Learned estimates of DFT results for possibly hypothetical materials (not calculations)

ML-r2SCAN+rVV10 gives P-3m1 SnS2(0001) on Pn-3m SiC2N4(100) (remark: this method failed a lab check) an ideal work of separation (W$_{sep}$) of 0.28 J/m^2.
ML-DD-RSH-CAM gives an I-on-O substitution in spinel O$_4$Rh$_2$Zn (remark: further charges may be stable) an ε(0/−) − E$_v$ of 3.38 eV.